# Predictions of a model fitted to DFT for real and hypothetical materials

ML-r2SCANh run on NaCu2C2N3 (space group P21, monoclinic) finished: static k value = 6.47